These calculated values have been blurred a little, so none is exact

Within approximate HSE06, the V_Si defect as a nearest neighbour of B occupying one Si site in 4H-SiC (P63mc) (remark: B_Si–v_Si can rearrange into a lower defect) is found to have a transition level above valence band (-2/-3) of 2.84 eV.

Within approximate HSE06, a complex of substitutional Bi on the Si site and a vacancy left by a missing Si atom at nearest-neighbour separation in silicon (remark: the host may rearrange around v_Si(-2)) is found to have a charge-conserving binding energy for Bi_Si(+1) + v_Si(-2) → Bi_Si–v_Si(-1) of 1.98 eV.